Machine-learning estimates, not calculations

surrogate r2SCAN+rVV10 run on P(010)/SrS(100) finished: ideal work of separation (W_sep) = 0.51 J/m2